Surrogate-model predictions

formula; symmetry; case; method; result
HfO2; Pca21; Sc on Hf's site next to interstitial Cu; surrogate HSE06 hybrid DFT; E_bind for Sc_Hf⁻ + Cu_i³⁻ → (Sc_Hf–Cu_i)⁴⁻ (isolated defects minus complex) -0.06 eV
HfSiO4; I41/amd; Sb on Hf's site next to interstitial H; surrogate HSE06 hybrid DFT; E_bind for Sb_Hf²⁻ + H_i⁻ → (Sb_Hf–H_i)³⁻ (isolated defects minus complex) -0.33 eV
zinc monoxide (ZnO); -; Mo-Mn pair (Mo_Zn–Mn_i); ML-predicted HSE06 hybrid DFT; E_bind for E_F at midgap (isolated defects minus complex) -0.76 eV
tungstenite (tungsten(IV) sulfide); P6_3/mmc, #194; As-Na pair (As_W–Na_i); ML-HSE06 hybrid DFT; E_bind for As_W⁻ + Na_i⁺ → (As_W–Na_i)⁰ (isolated defects minus complex) 0.63 eV
alpha-beryllium monoxide; -; Co-Ni pair (Co_i–Ni_i); ML-predicted HSE06 hybrid DFT; E_bind for Co_i⁺ + Ni_i⁺ → (Co_i–Ni_i)²⁺ (isolated defects minus complex) -0.48 eV
aluminium nitride (AlN); -; P-P pair (P_Al–P_Al); ML-estimated HSE06 hybrid DFT; E_bind for E_F at the VBM (isolated defects minus complex) -1.99 eV
2H-MoS2; P63/mmc; Ge on Mo's site next to Nb on Mo's site; surrogate HSE06 hybrid DFT; E_bind for E_F at the CBM (isolated defects minus complex) -0.9 eV
β-trisilicon tetranitride; P6_3/m, #176; C-Mg pair (C_N–Mg_Si); estimated HSE06 hybrid DFT; E_bind for E_F at the VBM (isolated defects minus complex) 2.73 eV
hafnium zirconate (HfZrO4); Pc, #7; Ag-P pair (Ag_Zr–P_O), an ordered alloy; surrogate HSE06 hybrid DFT; E_bind for Ag_Zr³⁻ + P_O³⁺ → (Ag_Zr–P_O)⁰ (isolated defects minus complex) 2.99 eV
3C-carborundum; F-43m, #216; Sb-Sn pair (Sb_C–Sn_Si); surrogate HSE06 hybrid DFT; E_bind for Sb_C⁺ + Sn_Si⁰ → (Sb_C–Sn_Si)⁺ (isolated defects minus complex) -0.54 eV
zinc-blende GaAs; F-43m; B on Ga's site next to Be on Ga's site; surrogate HSE06 hybrid DFT; E_bind for B_Ga⁰ + Be_Ga⁻ → (B_Ga–Be_Ga)⁻ (isolated defects minus complex) -0.07 eV
elemental silicon (Si); -; Ni-O pair (Ni_i–O_i); ML-estimated HSE06 hybrid DFT; E_bind for E_F at midgap (isolated defects minus complex) 0.36 eV
c-indium sesquioxide; -; S-S pair (S_O–S_O); ML-estimated HSE06 hybrid DFT; E_bind for S_O⁰ + S_O²⁺ → (S_O–S_O)²⁺ (isolated defects minus complex) 1.04 eV
MgO; Fm-3m; F on O's site next to Zr on Mg's site; ML-HSE06 hybrid DFT; E_bind for neutral defects (isolated defects minus complex) 0.73 eV
zinc-blende SiGe; F-43m; Au on Ge's site next to interstitial Be, an ordered alloy; ML-HSE06 hybrid DFT; E_bind for Au_Ge⁻ + Be_i²⁺ → (Au_Ge–Be_i)⁺ (isolated defects minus complex) 1.26 eV
monoclinic zirconium oxide; -; Ba-P pair (Ba_Zr–P_O); estimated HSE06 hybrid DFT; E_bind for E_F at the CBM (isolated defects minus complex) -0.21 eV
rhombohedral LaAlO3; R-3c; Fe on Al's site next to Zn on La's site; ML-predicted HSE06 hybrid DFT; E_bind for Fe_Al⁻ + Zn_La⁻ → (Fe_Al–Zn_La)²⁻ (isolated defects minus complex) 0.14 eV
α-calcium difluoride; -; Al-C pair (Al_Ca–C_F); surrogate HSE06 hybrid DFT; E_bind for Al_Ca⁺ + C_F⁻ → (Al_Ca–C_F)⁰ (isolated defects minus complex) 2.17 eV
α-aluminium oxide; -; Be-F pair (Be_Al–F_O); ML-HSE06 hybrid DFT; E_bind for Be_Al⁻ + F_O⁻ → (Be_Al–F_O)²⁻ (isolated defects minus complex) 0.14 eV
cubic diamond (carbon); -; Pd-Mn pair (Pd_C–Mn_i); ML-HSE06 hybrid DFT; E_bind for neutral defects (isolated defects minus complex) 5.33 eV
cubic BAs; F-43m; Na on B's site next to Na on B's site; estimated HSE06 hybrid DFT; E_bind for Na_B⁰ + Na_B⁰ + h⁺ → (Na_B–Na_B)⁺ (isolated defects minus complex) 1.43 eV
h-boron nitride; -; Y-Na pair (Y_B–Na_i); ML-HSE06 hybrid DFT; E_bind for Y_B⁰ + Na_i⁰ → (Y_B–Na_i)⁰ (isolated defects minus complex) 1.92 eV
sinoite (disilicon dinitride oxide); -; Ga-P pair (Ga_Si–P_O); ML-predicted HSE06 hybrid DFT; E_bind for E_F at midgap (isolated defects minus complex) -0.54 eV
cadmium(II) telluride (CdTe); -; Sb-H pair (Sb_Cd–H_i); ML-estimated HSE06 hybrid DFT; E_bind for E_F at the CBM (isolated defects minus complex) 0.77 eV